According to ML-r²SCAN+rVV10, a film of rhombohedral Ba3Nb2O8(01-12) on hexagonal Ru(10-10) (remark: this method failed a lab check) has a separation work of 1.50 J/m^2.
At the ML-r²SCAN+rVV10 level, a film of hexagonal close-packed Lu(10-10) on pyrochlore-type La2Zr2O7(110) (remark: this method failed a lab check) shows a separation work of 1.50 J/m^2.
According to ML-r²SCAN+rVV10, Fd-3m MgIn2S4(100) on Fm-3m LiBr(100) (remark: this method failed a lab check) has a separation work of 0.26 J/m^2.
According to ML-r²SCAN+rVV10, a film of cubic CoGa(110) on orthorhombic NiFe2O4(100) [spinel (110)] (remark: this method failed a lab check) has a separation work of 1.84 J/m^2.
At the ML-r²SCAN+rVV10 level, a film of tetragonal CoSn2(110) on tetragonal BaSrTi2O6(100) [perovskite (110)] (remark: this method failed a lab check) shows a separation work of 0.83 J/m^2.
According to ML-r²SCAN+rVV10, a film of hexagonal InN(10-10) on cubic CuI(110) (remark: this method failed a lab check) has a separation work of 0.88 J/m^2.
According to ML-r²SCAN+rVV10, P4/mcc NbTe4(100) on Fm-3m InTe(111) (remark: this method failed a lab check) has a separation work of 0.57 J/m^2.
At the ML-r²SCAN+rVV10 level, a film of cubic Cs2TeBr6(100) on cubic CdS(100) (remark: this method failed a lab check) shows a separation work of 0.30 J/m^2.
According to ML-r²SCAN+rVV10, a film of orthorhombic Sb2Se3(100) on orthorhombic YAlO3(100), lattice match 2 (remark: this method failed a lab check) has a separation work of 0.49 J/m^2.
At the ML-r²SCAN+rVV10 level, a film of tetragonal Ta2Se(001) on mullite-type Bi2Al4O9(010) (remark: this method failed a lab check) shows a separation work of 0.25 J/m^2.
At the ML-r²SCAN+rVV10 level, a film of face-centered cubic Au(100) on rhombohedral Y6WO12(11-20) (remark: this method failed a lab check) shows a separation work of 0.86 J/m^2.
According to ML-r²SCAN+rVV10, a film of tetragonal LaOF(101) on Dy2GeO5(10-1) (C2/c) (remark: this method failed a lab check) has a separation work of 1.30 J/m^2.
At the ML-r²SCAN+rVV10 level, a film of hexagonal MoTe2(0001) on orthorhombic perovskite YScO3(001) (remark: this method failed a lab check) shows a separation work of 0.41 J/m^2.
At the ML-r²SCAN+rVV10 level, a film of monoclinic V2O5(001) on hexagonal Zr(0001) (remark: this method failed a lab check) shows a separation work of 5.11 J/m^2.
According to ML-r²SCAN+rVV10, P-3m1 La2O3(0001) on I-42d CuInSe2(110) (remark: this method failed a lab check) has a separation work of 0.81 J/m^2.
At the ML-r²SCAN+rVV10 level, a film of cubic RbCl(100) on face-centered cubic Rh(111) (remark: this method failed a lab check) shows a separation work of 0.62 J/m^2.
At the ML-r²SCAN+rVV10 level, a film of cubic Cs2PtCl6(100) on cubic Fe(100) (remark: this method failed a lab check) shows a separation work of 0.48 J/m^2.
At the ML-r²SCAN+rVV10 level, a film of hexagonal MoS2(0001) on half-Heusler YPtSb(110) (remark: this method failed a lab check) shows a separation work of 0.74 J/m^2.
At the ML-r²SCAN+rVV10 level, a film of α-Co2Si(001) on hexagonal Cr2AlC(0001) (remark: this method failed a lab check) shows a separation work of 5.05 J/m^2.
According to ML-r²SCAN+rVV10, a film of tetragonal WSi2(101) on monoclinic Ga2O3(100) (remark: this method failed a lab check) has a separation work of 0.82 J/m^2.
At the ML-r²SCAN+rVV10 level, a film of hexagonal Hf(10-11) on rhombohedral Al6Ge5(10-11) (remark: this method failed a lab check) shows a separation work of 3.27 J/m^2.
At the ML-r²SCAN+rVV10 level, P42/mnm TaO2(100) on R-3 ZnSnF6(01-12) (remark: this method failed a lab check) shows a separation work of 1.90 J/m^2.
At the ML-r²SCAN+rVV10 level, a film of hexagonal AuSn(10-11) on trigonal PtS2(0001) (remark: this method failed a lab check) shows a separation work of 0.67 J/m^2.
At the ML-r²SCAN+rVV10 level, a film of tetragonal TaP(103) on hexagonal Zr(10-10), lattice match 2 (remark: this method failed a lab check) shows a separation work of 4.05 J/m^2.